ML-r2SCAN+rVV10 shifted to the HSE06 gap predicts that TlGeICl2 [P21/m] has an E_onset (direct absorption, α = 1/μm) of 3.09 eV.

ML-r2SCAN, of the electrons alone, at long wavelengths predicts that monoclinic ZrSi₂O₆ [C2/c] has a refr. index of 1.72.

ML-r2SCAN gives orthorhombic Cu₂ZnSiTe₂Se₂ [Fmm2] a vibrational Helmholtz energy A_vib at 1000 K of -431 meV atom⁻¹.

ML-r2SCAN+rVV10 shifted to the HSE06 gap gives trigonal TlInPaAt₆ [P-31c] a V-number of 12.3.

ML-HSE06 predicts that rhombohedral CrSiSe₃ [R-3] has a refr. index of 2.83.

ML-r2SCAN with spin–orbit coupling gives monoclinic C₇H₄O₃S [P2₁/c] a conduction-band spin splitting of 0.0 meV.

ML-r2SCAN gives triclinic Cs₂Rb₂YBiF₁₀ [P-1] an E_coh with spin-orbit coupling of 4.27 eV atom⁻¹.

ML-r2SCAN predicts that monoclinic YCu₁₁Ge [C2/m] has a density of states at the Fermi level with spin-orbit coupling of 0.329 per eV per atom.

ML-r2SCAN gives hexagonal Zr₅Sn₃ [P6₃/mcm] a largest phonon frequency in the Brillouin zone of 254 cm-1.

ML-r2SCAN+rVV10 gives monoclinic C₅H₅NiIN₆O [P2₁/c] an energy separation ΔE to the next valence band of 0.001 eV.

ML-r2SCAN shifted to the HSE06 gap predicts that Sr4Be2AlN5 [P21] has an E_onset (direct absorption, α = 10/μm) of 3.77 eV.

ML-r2SCAN predicts that monoclinic CaBiO₂Cl [P2₁/m] has a predicted fundamental gap including spin–orbit effects of 3.67 eV.